These calculated values have been blurred a little, so none is exact.

For reference, the approximate r2SCAN meta-GGA energy difference ΔE for Si-site substitution in bulk-like Si, measured from the main interface site for B in place of Si at the interface of GaP on Si(001) (1.69×10¹⁴ per cm²) is about 0.22 eV.
Our approximate r2SCAN meta-GGA estimate of the E(Ga site, bulk GaAs) − E(main interface site) for Ga- or In-site Cd at the In₀.₅Ga₀.₅P-on-GaAs(001) interface (1.56 × 10¹⁴ atoms per square centimeter) is 0.10 eV.
The approximate HSE06 hybrid DFT functional places the E(Si site, bulk Si₀.₅Ge₀.₅) − E(main interface site) for In replacing Ge or Si at the interface between Si₀.₅Ge₀.₅ and the Si(110) substrate (1.19 × 10¹⁴ atoms per square centimeter) (remark: the alloy is an ordered stand-in) at about 0.0 eV.
In approximate HSE06 hybrid DFT, the energy on the Ga site in the fourth atomic layer of In₀.₅Ga₀.₅P relative to the main interface site associated with B in place of Al, Ga or In at the interface of In0.5Al0.5P on In0.5Ga0.5P(001) (1.55×10¹⁴ per cm²) is 0.0 eV.
In the approximate HSE06 hybrid DFT description of Li in an interfacial interstitial site of the Si₀.₅Ge₀.₅/Si(001) heterostructure (1.69 × 10¹⁴ atoms per square centimeter) (remark: the alloy is an ordered stand-in), the ΔE (main interface site → interfacial interstitial site) is 0.02 eV.
With the approximate HSE06 hybrid DFT functional, the energy of the substitutional solute in the first atomic layer on the Ge side, relative to the primary interface site for the Ge/Si(110) heterojunction with Tl on an interfacial Ge or Si site (1.59 × 10¹⁴ atoms per square centimeter) works out to about -0.01 eV.
With the approximate HSE06 hybrid DFT functional, the E(Ge site, bulk Si₀.₇₅Ge₀.₂₅) − E(main interface site) for B replacing Ge or Si at the interface between Si₀.₇₅Ge₀.₂₅ and the Si(110) substrate (1.19 × 10¹⁴ atoms per square centimeter) (remark: the alloy is an ordered stand-in) works out to -0.1 eV.
Note on substitutional Si on the Al, Ga or In site at the In₀.₅Al₀.₅As/In₀.₅Ga₀.₅As(001) heterointerface (1.44 × 10¹⁴ atoms per square centimeter): energy on the In site in the fourth atomic layer of In₀.₅Ga₀.₅As relative to the main interface site with approximate r2SCAN meta-GGA is 0.0 eV.
Modelling substitutional Mg on the Al, Ga or In site at the In₀.₅Al₀.₅As/In₀.₅Ga₀.₅As(001) heterointerface (1.44 × 10¹⁴ atoms per square centimeter) with approximate HSE06 hybrid DFT, one finds that the relative energy (Ga site in the 2nd atomic layer of In₀.₅Ga₀.₅As vs. main interface site) is -0.1 eV.
At the approximate HSE06 hybrid DFT level, the energy difference ΔE for Si-site substitution in bulk-like Si, measured from the main interface site for As replacing Ge or Si at the interface between Si₀.₅Ge₀.₅ and the Si(111) substrate (1.95 × 10¹⁴ atoms per square centimeter) (remark: the alloy is an ordered stand-in) is about 0.01 eV.
For the Ge/Si(111) heterojunction with Tl on an interfacial Ge or Si site (1.95 × 10¹⁴ atoms per square centimeter), the substitutional impurity energy in the third atomic plane of silicon, referenced to the principal interface site expected from approximate r2SCAN meta-GGA is 0.32 eV.
For Ga- or In-site Cd at the In₀.₅Ga₀.₅As-on-InP(001) interface (1.43 × 10¹⁴ atoms per square centimeter), the E(In site, bulk InP) − E(main interface site) at the approximate r2SCAN meta-GGA level of theory is about 0.2 eV.
In the case of C replacing Ge or Si at the interface between Si₀.₅Ge₀.₅ and the Si(110) substrate (1.19 × 10¹⁴ atoms per square centimeter) (remark: the alloy is an ordered stand-in), the E(Si site, bulk Si₀.₅Ge₀.₅) − E(main interface site) from approximate r2SCAN meta-GGA is about 0.18 eV.
As for substitutional B on Ge or Si sites at the Ge/Si₀.₂₅Ge₀.₇₅(001) interface (1.59 × 10¹⁴ atoms per square centimeter) (remark: the alloy is an ordered stand-in), the E(Ge site, bulk Si₀.₂₅Ge₀.₇₅) − E(main interface site) with approximate r2SCAN meta-GGA comes out at 0.09 eV.
